formula & space group & case & method & remark & ionization potential [eV] \\
\hline
monoclinic Cs4Li4NpU3Se12 & C2/c & (100) face & ML-r²SCAN+rVV10 & - & 2.8 \\
monoclinic GaCoCuCl6 & Pc & (010) face & ML-r²SCAN+U+rVV10 & - & 6.6 \\
YAg3Ge2O7 & P63/m & (10-10) surface & ML-r2SCAN meta-GGA & - & 6.0 \\
tetragonal ZrSi3O8 & I-42d & (110) face & ML-r²SCAN+rVV10 & - & 7.9 \\
orthorhombic Fe(N2H4)(PO4) & Pccn & (011) face & ML-r2SCAN meta-GGA & - & 6.3 \\
orthorhombic Nd4GeO8 & Fmm2 & (101) face & ML-r²SCAN+U+rVV10 & 4f levels left out & 5.7 \\
Gd2Th2TeO10 & R-3m & (01-15) surface & ML-r2SCAN meta-GGA & - & 6.1 \\
tetragonal SiGa4O8 & I-4 & (100) face & ML-r2SCAN meta-GGA & - & 7.7 \\